Ge-Y-Ta-O-N glass (cation ratio Ge:Y:Ta = 76:17:7, N/(N+O) = 0.28); ML-r²SCAN (remark: a learned potential made the glass); predicted E_g including tail states 2.9 eV
hexagonal C in P63/mmc, dilute O at a substitutional site; ML-r2SCAN+rVV10; ΔH_sol (elemental solute reference) 3.2 eV
InP/In0.875Al0.125As0.8125Sb0.1875 on GaSb(001); ML-HSE06 + spin-orbit coupling (remark: this method failed a lab check); VBO (InP − In0.875Al0.125As0.8125Sb0.1875) -0.4 eV
Fe(110) on Mo2N(100) (anti-anatase structure); ML-r2SCAN+rVV10 (remark: this method failed a lab check); work of separation 4.0 J/m2